ML estimates for real and hypothetical materials:

## orthorhombic HgLaAgOS₂ in Cmcm
ML-r²SCAN+rVV10 results
remark: without LO-TO splitting
top zone-centre optical mode: 475 cm^-1

## Ca4BeGa7O3(BO3)8F in R3
ML-r²SCAN results
remark: without LO-TO splitting
top zone-centre optical mode: 1375 cm^-1

## monoclinic YFeSe₄O₁₁ in C2/c
ML-PBE0 results
remark: without LO-TO splitting
top zone-centre optical mode: 922 cm^-1

## monoclinic Mg₁₆ZrTi₇O₃₂ in C2
ML-r²SCAN results
remark: without LO-TO splitting
top zone-centre optical mode: 739 cm^-1

## hexagonal AlF₃ in P6/mmm
ML-r²SCAN results
remark: without LO-TO splitting
top zone-centre optical mode: 712 cm^-1

## triclinic Sr₂Co₃O₈ in P-1
ML-r²SCAN+U results
remark: without LO-TO splitting
top zone-centre optical mode: 670 cm^-1

## tetragonal Zr₃Ga₂ in P4/mbm
ML-r²SCAN results
remark: without LO-TO splitting
top zone-centre optical mode: 254 cm^-1

## tetragonal Y₅Sn₂Se₅ in I4/mmm
ML-r²SCAN results
remark: without LO-TO splitting
top zone-centre optical mode: 218 cm^-1

## CdGeP2 in P-4m2
ML-r²SCAN results
remark: without LO-TO splitting
top zone-centre optical mode: 375 cm^-1

## monoclinic C₃H₄KN₇O in P2₁
ML-r²SCAN results
remark: without LO-TO splitting
top zone-centre optical mode: 3534 cm^-1

## ZnSe2O3·2H2O in P21/c
ML-r²SCAN+D4 results
remark: without LO-TO splitting
top zone-centre optical mode: 3678 cm^-1

## trigonal Ba₃Al₂Ge₄O₁₄ in P321
ML-r²SCAN results
remark: without LO-TO splitting
top zone-centre optical mode: 867 cm^-1

## MgCd3Si4P8 in Cc
ML-HSEsol results
remark: without LO-TO splitting
top zone-centre optical mode: 510 cm^-1

## orthorhombic Ca₂AcInS₅ in Cmc2₁
ML-r²SCAN+rVV10 results
remark: without LO-TO splitting
top zone-centre optical mode: 362 cm^-1

## tetragonal Sr₂Cu₃O₄Cl₂ in I4/mmm
ML-PBEsol+U results
remark: without LO-TO splitting
top zone-centre optical mode: 588 cm^-1

## trigonal Cs₃HgCd₂F₉ in P-3m1
ML-r²SCAN results
remark: without LO-TO splitting
top zone-centre optical mode: 459 cm^-1

## Be4Pd7PtS16 in P212121
ML-r²SCANh results
remark: without LO-TO splitting
top zone-centre optical mode: 602 cm^-1

## triclinic Sr₃Cr₆CoBiO₂₁ in P1
ML-r²SCAN+U results
remark: without LO-TO splitting
top zone-centre optical mode: 955 cm^-1

## rhombohedral Gd₂Al₆Si₃O₁₈ in R-3c
ML-r²SCANh results
remark: without LO-TO splitting
top zone-centre optical mode: 1052 cm^-1

## triclinic Cs₂Rb₂MgCu₂HgCl₁₂ in P-1
ML-r²SCAN+U+rVV10 results
remark: without LO-TO splitting
top zone-centre optical mode: 341 cm^-1

## orthorhombic ZnCrGaWS₆ in Imma
ML-r²SCAN results
remark: without LO-TO splitting
top zone-centre optical mode: 417 cm^-1

## monoclinic Na₂BaThF₈ in C2
ML-r²SCAN results
remark: without LO-TO splitting
top zone-centre optical mode: 454 cm^-1

## orthorhombic K₃FeF₆ in Pna2₁
ML-r²SCAN+U results
remark: without LO-TO splitting
top zone-centre optical mode: 538 cm^-1

## monoclinic NaLiBi₂W₄Se₈O₈ in C2/c
ML-r²SCAN results
remark: without LO-TO splitting
top zone-centre optical mode: 909 cm^-1